Machine-learning estimates, not calculations

{"formula": "rhombohedral AlLaO3", "case": "C–N complex (C_La–N_O)", "xc": "surrogate HSE06", "binding energy of the complex for C_La•• + N_O•••• -> (C_La-N_O)•••••• (energy released on pairing) [eV]": 1.51}
{"formula": "ZnGaInO4", "sg": "P2/m", "case": "Ag–N complex (Ag_Zn–N_i), long-range-ordered alloy", "xc": "surrogate HSE06", "remark": "shallow levels aren't counted", "(-/0) charge transition level above the VBM [eV]": 2.21}
{"formula": "rutile SnO2", "case": "Nb–Y complex (Nb_Sn–Y_Sn)", "xc": "surrogate HSE06", "remark": "shallow levels aren't counted", "(0/+) charge transition level below the CBM [eV]": 2.44}
{"formula": "tetragonal SnO", "case": "H–Na complex (H_i–Na_i)", "xc": "ML-HSE06", "binding energy of the complex for H_i• + Na_i• -> (H_i-Na_i)•• (energy released on pairing) [eV]": -0.05}
{"formula": "alpha-Al2O3", "sg": "R-3c", "case": "C–In complex (C_Al–In_Al)", "xc": "estimated HSE06", "binding energy of the complex for C_Al′′′ + In_Al× -> (C_Al-In_Al)′′′ (energy released on pairing) [eV]": 0.65}
{"formula": "c-Si", "case": "Pd–vacancy complex (Pd_Si–V_Si)", "xc": "ML-estimated HSE06", "remark": "shallow levels aren't counted", "(2-/-) charge transition level above the VBM [eV]": 0.82}
{"formula": "zincite (ZnO)", "case": "Sb–Zn complex (Sb_Zn–Zn_i)", "xc": "surrogate HSE06", "remark": "shallow levels aren't counted", "(4+/5+) charge transition level above the VBM [eV]": 0.82}
{"formula": "anatase TiO2", "sg": "I41/amd", "case": "Se on O's site next to a vacancy of Ti", "xc": "ML-HSE06", "remark": "shallow levels aren't counted", "(2-/+) charge transition level above the VBM [eV]": 2.19}
{"formula": "beta-Ga2O3", "sg": "C2/m", "case": "Al on Ga's site next to Ta on Ga's site", "xc": "surrogate HSE06", "binding energy of the complex for Al_Ga× + Ta_Ga•• -> (Al_Ga-Ta_Ga)•• (energy released on pairing) [eV]": 0.03}
{"formula": "hexagonal La2O3", "sg": "P-3m1", "case": "Sn on La's site next to interstitial Li", "xc": "estimated HSE06", "binding energy of the complex for Fermi level at the conduction band minimum (energy released on pairing) [eV]": 0.5}
{"formula": "bixbyite In2O3", "sg": "Ia-3", "case": "Sn on In's site next to interstitial C", "xc": "ML-estimated HSE06", "remark": "shallow levels aren't counted", "(3+/5+) charge transition level above the VBM [eV]": 1.16}
{"formula": "CaF2", "sg": "Fm-3m", "case": "Ta_i diffusion, fluorite-type, +2 charge state", "xc": "estimated HSE06", "migration barrier [eV]": 2.31}
{"formula": "4H-SiC", "case": "P–vacancy complex (P_Si–V_Si)", "xc": "surrogate HSE06", "remark": "shallow levels aren't counted", "(3-/2-) charge transition level above the VBM [eV]": 2.79}
{"formula": "wurtzite AlN", "sg": "P6_3mc", "case": "Fe–Mg complex (Fe_Al–Mg_Al)", "xc": "estimated HSE06", "binding energy of the complex for Fe_Al• + Mg_Al× -> (Fe_Al-Mg_Al)• (energy released on pairing) [eV]": 0.25}
{"formula": "zinc-blende SiGe", "sg": "F-43m", "case": "Li on Si's site next to interstitial H, an ordered alloy", "xc": "ML-estimated HSE06", "binding energy of the complex for Li_Si′′ + H_i• -> (Li_Si-H_i)′ (energy released on pairing) [eV]": 1.51}
{"formula": "α-quartz SiO2", "sg": "P3_221", "case": "Zr–N complex (Zr_Si–N_i)", "xc": "ML-predicted HSE06", "binding energy of the complex for neutral defects (energy released on pairing) [eV]": 0.42}
{"formula": "zircon (ZrSiO4)", "case": "Hf–Cu complex (Hf_Zr–Cu_i)", "xc": "estimated HSE06", "remark": "shallow levels aren't counted", "(2+/3+) charge transition level above the VBM [eV]": 0.32}
{"formula": "Ru", "sg": "P6_3/mmc", "case": "vacancy-mediated Cr diffusion on the Ru sublattice, hcp", "xc": "surrogate r²SCAN", "migration barrier [eV]": 2.15}
{"formula": "wurtzite GaN", "case": "C–K complex (C_N–K_i)", "xc": "estimated HSE06", "binding energy of the complex for C_N× + K_i• -> (C_N-K_i)• (energy released on pairing) [eV]": 0.26}
{"formula": "β-Si3N4", "sg": "P6_3/m", "case": "Hf–K complex (Hf_Si–K_i)", "xc": "surrogate HSE06", "remark": "shallow levels aren't counted", "(0/+) charge transition level above the VBM [eV]": 4.01}
{"formula": "ZnTe", "sg": "F-43m", "case": "Si–H complex (Si_Zn–H_i)", "xc": "ML-predicted HSE06", "binding energy of the complex for Fermi level in the middle of the gap (energy released on pairing) [eV]": 1.43}
{"formula": "monoclinic HfO2", "sg": "P2_1/c", "case": "I–O complex (I_O–O_i)", "xc": "ML-estimated HSE06", "remark": "shallow levels aren't counted", "(3-/-) charge transition level above the VBM [eV]": 5.43}
{"formula": "zinc-blende GaP", "case": "Ga–La complex (Ga_P–La_Ga)", "xc": "surrogate HSE06", "binding energy of the complex for Ga_P• + La_Ga× -> (Ga_P-La_Ga)• (energy released on pairing) [eV]": 0.42}
{"formula": "zinc-blende ZnSe", "case": "Si–K complex (Si_Zn–K_i)", "xc": "ML-estimated HSE06", "binding energy of the complex for Fermi level at the valence band maximum (energy released on pairing) [eV]": -0.72}
{"formula": "C", "sg": "Fd-3m", "case": "Cd–Nb complex (Cd_C–Nb_C)", "xc": "ML-estimated HSE06", "binding energy of the complex for neutral defects (energy released on pairing) [eV]": 5.4}
{"formula": "TaN", "sg": "P-6m2", "case": "vacancy-mediated Sn diffusion on the N sublattice, WC-type", "xc": "ML-estimated r²SCAN", "migration barrier [eV]": 5.51}
{"formula": "Mo", "sg": "Im-3m", "case": "vacancy-mediated As diffusion on the Mo sublattice, bcc", "xc": "ML-estimated r²SCAN", "migration barrier [eV]": 1.56}
{"formula": "wurtzite BeO", "sg": "P6_3mc", "case": "F–C complex (F_O–C_i)", "xc": "ML-HSE06", "binding energy of the complex for neutral defects (energy released on pairing) [eV]": 4.28}
{"formula": "HfSiO4", "sg": "I41/amd", "case": "Zr on Si's site next to interstitial H", "xc": "ML-estimated HSE06", "remark": "shallow levels aren't counted", "(-/+) charge transition level above the VBM [eV]": 4.54}
{"formula": "zinc-blende BAs", "case": "Ga–Li complex (Ga_B–Li_B)", "xc": "surrogate HSE06", "binding energy of the complex for Ga_B× + Li_B× -> (Ga_B-Li_B)× (energy released on pairing) [eV]": 0.25}
{"formula": "alpha-quartz GeO2", "case": "Cu–vacancy complex (Cu_Ge–V_Ge)", "xc": "ML-estimated HSE06", "remark": "shallow levels aren't counted", "(2-/-) charge transition level above the VBM [eV]": 3.74}
{"formula": "molybdenite (MoS2)", "sg": "P6_3/mmc", "case": "B–N complex (B_Mo–N_S)", "xc": "estimated HSE06", "remark": "shallow levels aren't counted", "(2-/-) charge transition level above the VBM [eV]": 0.74}